formula; space group; case; functional; remark; result
V6CrRh; P63/mmc; (10-12) surface; ML-PBEsol; -; work function 4.2 eV
MgSiN2; Cmce; -; ML-r²SCAN; -; hole mass 1.1 m_e
a-Zr0.62Al0.38O0.905N0.603; -; -; ML-r2SCAN+rVV10; a learned potential made the glass; density 4.8 g/cm³
Gd7Pb2Br3F22; R-3c; -; ML-r²SCAN; -; hole mass 7 m_e
Nb (110) coating on Hf-terminated HfB2 (0001); -; -; ML-r2SCAN+rVV10; this method failed a lab check; work of separation 4.5 J/m²
Al4SiO8; C2/m; -; ML-r²SCAN; -; predicted band gap 5.6 eV
Zr2N2S (0001) [P63/mmc] contacted by Ti2AlN (0001) [P63/mmc]; -; -; ML-r2SCAN+rVV10 with HSE06 band edges; this method failed a lab check; electron barrier -0.3 eV
Ca3Mg2Zn6Te10Se; P-1; point defect V_Te; ML-r2SCAN+rVV10 with HSE06 band edges; further charges may be stable; transition level above valence band (+1/0) 1.1 eV